ML-r2SCAN+rVV10 shifted to the HSE06 gap predicts that PtGa2SiS6 in P-1 has a direct absorption at 589 nm of 0.0 per μm.
ML-r2SCAN+rVV10 shifted to the HSE06 gap gives C22H24N2O6 in P-1 a direct absorption at 589 nm of 0.0 per μm.
ML-r2SCAN shifted to the HSE06 gap gives Ca1 Cl1 O15 Rb4 V5 in P4 a direct absorption at 589 nm of 0.0 per μm.
ML-r2SCAN+rVV10 shifted to the HSE06 gap gives Cd2 Hg1 Mg1 Se4 in I-42m a direct absorption at 589 nm of 4.5 per μm.
ML-r2SCAN shifted to the HSE06 gap gives Ba1 Be6 O15 Si3 Te1 in P1 a direct absorption at 589 nm of 0.0 per μm.
ML-r2SCAN shifted to the HSE06 gap with spin–orbit coupling gives Be1 H6 Rb2 Sr1 in C2/m a direct absorption at 589 nm of 0.0 per μm.
ML-r2SCAN+rVV10 shifted to the HSE06 gap gives Ag2 Cl6 In1 Rb1 in R-3 a direct absorption at 589 nm of 0.0 per μm.
ML-r2SCAN shifted to the HSE06 gap predicts that F9 K3 Pd1 Zn2 in P-3m1 has a direct absorption at 589 nm of 0.0 per μm.